tetragonal intermetallic Ta2Ir2Ho in P4/mbm by ML-r2SCAN → absorption of a small sphere in water (400 to 700 nm) 12 μm²/μm³
tetragonal intermetallic Nb2Co2Ni in P4/mbm by ML-r2SCAN → absorption of a small sphere in water (400 to 700 nm) 7.9 μm²/μm³
rhombohedral intermetallic Sr3Ir2 in R-3 by ML-r2SCAN → absorption of a small sphere in water (400 to 700 nm) 16 μm²/μm³
Sr2Ag4Ge3Te3Pd18 in C2 by ML-r2SCAN → absorption of a small sphere in water (400 to 700 nm) 19 μm²/μm³
rhombohedral Ca2YMgAl2Ga3Ni6 in R3m by ML-r2SCAN → absorption of a small sphere in water (400 to 700 nm) 25 μm²/μm³
La9Y3Ta4Pd4 in Cmmm by ML-r2SCAN+rVV10 → absorption of a small sphere in water (400 to 700 nm) 17 μm²/μm³
cubic intermetallic Mn4NbGa10Pt in P-43m by ML-r2SCAN → absorption of a small sphere in water (400 to 700 nm) 11 μm²/μm³
Y2Ni4Ga3 in Cmce by ML-r2SCAN → absorption of a small sphere in water (400 to 700 nm) 18 μm²/μm³
Ca4NiRh3 in Pmm2 by ML-r2SCAN → absorption of a small sphere in water (400 to 700 nm) 19 μm²/μm³
tetragonal intermetallic LaYRh2Au4 in I4/mmm by ML-r2SCAN → absorption of a small sphere in water (400 to 700 nm) 14 μm²/μm³
monoclinic intermetallic Ag3Al7 in C2/m by ML-r2SCAN → absorption of a small sphere in water (400 to 700 nm) 6.4 μm²/μm³
Ag3Zn2Ge in Cmmm by ML-r2SCAN → absorption of a small sphere in water (400 to 700 nm) 13 μm²/μm³
tetragonal intermetallic ScPd2 in I4/mmm by ML-r2SCAN → absorption of a small sphere in water (400 to 700 nm) 13 μm²/μm³
PdAl5 in I4/mcm by ML-r2SCAN → absorption of a small sphere in water (400 to 700 nm) 7.7 μm²/μm³
tetragonal intermetallic SrAgPt2Al in I-4m2 by ML-r2SCAN → absorption of a small sphere in water (400 to 700 nm) 20 μm²/μm³
BaTl in Fd-3m by ML-r2SCAN → absorption of a small sphere in water (400 to 700 nm) 31 μm²/μm³
Ge3MoN3 in P-62m by ML-r2SCAN → absorption of a small sphere in water (400 to 700 nm) 9 μm²/μm³
Sr4La3Hg in I4/mmm by ML-r2SCAN → absorption of a small sphere in water (400 to 700 nm) 34 μm²/μm³
Hf3Zr24GaNi8 in I4mm by ML-r2SCAN → absorption of a small sphere in water (400 to 700 nm) 14 μm²/μm³
monoclinic Au8AlGe2 (gold aluminum germanide) in P2/m by ML-r2SCAN → absorption of a small sphere in water (400 to 700 nm) 16 μm²/μm³
tetragonal BaRuGaGe (barium ruthenium gallium germanide) in P4/nmm by ML-r2SCAN → absorption of a small sphere in water (400 to 700 nm) 21 μm²/μm³
monoclinic Zr2CuSi2Ni19 in C2/m by ML-r2SCAN → absorption of a small sphere in water (400 to 700 nm) 14 μm²/μm³
Ti3Zn5 in C2/m by ML-r2SCAN → absorption of a small sphere in water (400 to 700 nm) 16 μm²/μm³
Cs3MgCuAu2In2 in Pnma by ML-r2SCAN → absorption of a small sphere in water (400 to 700 nm) 26 μm²/μm³
hexagonal intermetallic ZrY2Cu6 in P6/mmm by ML-r2SCAN → absorption of a small sphere in water (400 to 700 nm) 26 μm²/μm³
rhombohedral intermetallic LaMg2ScIn9 in R-3m by ML-r2SCAN → absorption of a small sphere in water (400 to 700 nm) 11 μm²/μm³
AgRhIrGe in F-43m by ML-r2SCAN → absorption of a small sphere in water (400 to 700 nm) 17 μm²/μm³
TiTaSe4 in C2/m by ML-r2SCAN+rVV10 → absorption of a small sphere in water (400 to 700 nm) 18 μm²/μm³
cubic Hf6Rh7Si16 (hafnium rhodium silicide) in Fm-3m by ML-r2SCAN → absorption of a small sphere in water (400 to 700 nm) 10 μm²/μm³
cubic BaPd2P (barium palladium phosphide) in Fm-3 by ML-r2SCAN → absorption of a small sphere in water (400 to 700 nm) 19 μm²/μm³
cubic intermetallic NiPtAgIn in F-43m by ML-r2SCAN → absorption of a small sphere in water (400 to 700 nm) 22 μm²/μm³
trigonal AgZrSe2 (silver zirconium selenide) in P-3m1 by ML-r2SCAN+rVV10 → absorption of a small sphere in water (400 to 700 nm) 12 μm²/μm³